Output of a DFT surrogate for materials that may not exist

[ML-r2SCAN with HSE06 band edges] Cu2MgSnS4 (I-42m), Ni on Cu's site, in the growth that favours it most (remark: further charges may be stable): formation energy ΔEf with the Fermi level at the center of the bandgap = 0.6 eV
[ML-r2SCAN with HSE06 band edges] kesterite SnZnCu2S4, Sn(Zn) defect, at the defect's most favorable μ limit (remark: further charges may be stable): formation energy ΔEf with the Fermi level at the center of the bandgap = 1.2 eV
[ML-r2SCAN with HSE06 band edges] ZnGeSiO5 (C2/c), B(Si) defect, at the defect's most favorable μ limit (remark: further charges may be stable): formation energy ΔEf with the Fermi level at the center of the bandgap = 1.1 eV
[ML-r2SCAN with HSE06 band edges] BaCs2P4O12 (I-4), V(O) defect, at the defect's most favorable μ limit (remark: further charges may be stable): formation energy ΔEf with the Fermi level at the center of the bandgap = 0.9 eV
[an ML model of the study of a defect (r2SCAN, against HSE06's band edges)] CdCu2SiSe4 (Pmn2_1), O(i) defect (remark: further charges may be stable): E_form (mid-gap Fermi level, growth conditions favoring the defect) = 2.8 eV
[ML-r2SCAN with HSE06 band edges] Ba2CaTeO6 (Fm-3m), K on Ba's site, in the growth that favours it most (remark: further charges may be stable): formation energy ΔEf with the Fermi level at the center of the bandgap = -0.8 eV
[an ML model of the study of a defect (r2SCAN, against HSE06's band edges)] ScCu2LaTeSe3 (Pm), As(i) defect (remark: further charges may be stable): E_form (mid-gap Fermi level, growth conditions favoring the defect) = 2.1 eV
[ML-r2SCAN with HSE06 band edges] NaWO2(AsO4) (Pna21), O vacancy, in the growth that favours it most (remark: further charges may be stable): formation energy ΔEf with the Fermi level at the center of the bandgap = 0.1 eV